These calculated values have been blurred a little, so none is exact.

We consider a Σ7(123) grain boundary in Ir with substitutional Cl at the tight site, for which the approximate r2SCAN (Ansatz, on a learned potential's structure, mesh ang: 32, spin orbit: True) mean segregation energy ΔE_seg per point defect is -1.67 eV.
The approximate r2SCAN+rVV10 with HSE06 band edges prediction for the CBO (film relative to the substrate) of an InGaP2(112) [zincblende (110)]/Ca2SnO4(010) junction is about -0.9 eV.
Q: What is the approximate HSE06 (0 0 1) in-plane migration barrier for diffusion of interstitial Ti in bulk 2H-WSe2 (P63/mmc, q = +2, unpaired electrons: 2) (remark: r2SCAN's barrier changed by -0.13 eV from the smaller supercell to the larger, so it may not be converged in the cell's size)? A: 0.9 eV.
Q: What is the approximate HSE06 interfacial segregation energy relative to bulk In0.5Ga0.5P for As- or P-site Te at the In0.5Ga0.5P-on-GaAs(001) interface (impurity sheet density 1.56×10¹⁴ cm⁻²)? A: -0.04 eV.
The approximate r2SCAN functional places the (0 0 1) in-plane migration barrier for V_Ta-mediated Pt_Ta diffusion in WC-type TaN (P-6m2) at 3.2 eV.
For a system consisting of the crystalline Hf3TaN4/Al2O3 interface, interfacial oxygen 2 nm⁻² (remark: a learned potential made the glass; doubtful), the approximate r2SCAN with HSE06 band edges hole Schottky barrier is 4.80 eV.
According to approximate r2SCAN+rVV10, the rigid work of separation for V(110)/single-layer PdSe2 (remark: the sheet didn't stay whole) equals about 5.1 J m-2.
The approximate r2SCAN mean segregation energy ΔE_seg per point defect for a Σ3(112) Mo bicrystal with C inserted at grain-boundary interstitial site 1 (2× supercell) is about -1.3 eV.
Result for Re migration by the vacancy mechanism in Ti (P63/mmc, hcp, on Ti's site, paired with a vacancy of Ti), approximate r2SCAN level, E_f^vac: about 1.95 eV.
